Output of a DFT surrogate for known or invented materials:

With ML-r2SCAN+rVV10, we obtain for AlGaSb6Se12 (P-1) an estimated Eg of 1.22 eV. Calculations on Pb3Fe4V2C4O19 (P21) with ML-r2SCAN+U yield an estimated Eg of 1.94 eV. Calculations on Sn3MgBa3 (Pmmn) with ML-DFT-r2SCAN yield an estimated Eg of 0.00 eV. Calculations on Cu3Ga2Ti4Sr2O16 (Pnma) with ML-DFT-r2SCAN yield an estimated Eg of 1.17 eV.